Estimates, from a fitted model

For each compound: ML-estimated cell parameter a [angstroms]; ML-estimated atomic volume [Å³]
YScGe (space group P-62m, no. 189) is 4.65 23
HoMgAs2Pd (space group P-3m1, no. 164) is 4.23 19.9
glaserite-type Rb3YV2O8 is 5.96 17.6
NbVCoWI (space group Im-3m) is 6.13 18.0
Rb2PrZrV3O12 (space group P213, no. 198) is 8.7 17.2
Pb2F2Fe2OS2 (space group I4/mmm) is 4.02 16.9
AlPS5 (space group P4/mmm) is 6.6 25
TmB4Co4 (space group I41/acd, no. 142) is 6.8 9.8
Lu0.6Tb0.4VO4 (space group I41/amd, no. 141) is 7.2 13.2
Rb4PbI6 (space group P4nc) is 12.6 46
Sr3Lu2S5Cl2 (space group I4/mmm, no. 139) is 4.55 26
Nb4CoS8 (space group P63/mmc, no. 194) is 6.03 17.4
Sr2Hg (space group I4/mmm, no. 139) is 5.26 39
K3PrH6 (space group Fm-3m, no. 225) is 7.8 18.4
Cs2KDyF6 (space group Fm-3m) is 9.3 21
Mn2.3Ni0.7Sn (space group Fm-3m, no. 225) is 6.4 15.1
La4Mn2Ge5 (space group P-3m1, no. 164) is 6.4 23
LuAl2Ni5 (space group I4/mmm, no. 139) is 4.50 13.2
Ba3BiP (space group Pm-3m, no. 221) is 6.8 39
EuFePO (space group P4/nmm, no. 129) is 3.82 16.4
SmTeSe (space group P-62m, no. 189) is 4.84 27
YbSr(ZnBi)4 (space group P-3m1, no. 164) is 4.68 28
Ca0.9Sr0.1Co3N0.89 (space group Pm-3m, no. 221) is 4.46 12.8
RbSr2ReO6 (space group Fm-3m, no. 225) is 8.0 15.5